These notes report only estimates from a machine-learned model of what the named methods would give, not calculations or measurements. Some random noise has been added.

If estimated hybrid DFT (HSE06) is used for Co(Ge)-Co(Si) in zincblende SiGe (F-43m, atomically ordered alloy), the resulting E_b (> 0 is attractive) for neutral pair from neutral constituents is about 0.56 eV.
Estimated hybrid DFT (HSE06) puts the complex binding energy (neutral defects, positive = bound) for the Al-Hf pair (Al_Ge–Hf_Ge) in Ge at -0.25 eV.
The separation energy per unit area (after relaxation, impurity kept on the side that minimizes the energy) for CuAl2-structured Ta₂Si(112) covered first with 4.6 nitrogen atoms per square nanometre and then with Au(111) (remark: not checked against measurements), according to estimated DFT (r2SCAN), is 1.6 J m-2.
Within estimated hybrid DFT (HSE06), the pair binding energy (energy of the isolated neutral defects minus that of the neutral pair) for the Sn_W substitutional defect paired with fluorine at a site normally held by Se at nearest-neighbour distance in monolayer WSe₂ comes to 1.82 eV.
Result for a pair made of interstitial Pd and S substituting for O (Pd_i–S_O) in Cu2O (Pn-3m), estimated hybrid DFT (HSE06) level, binding energy of the complex for neutral pair from neutral constituents (energy cost of separating the pair): about 0.78 eV.
According to estimated hybrid DFT (HSE06), the binding energy of the complex (positive means attraction) for neutral pair from neutral constituents for strontium at a substitutional site next to an interstitial hydrogen atom (Sr_Si–Hᵢ) in Si-I equals about 2.05 eV.
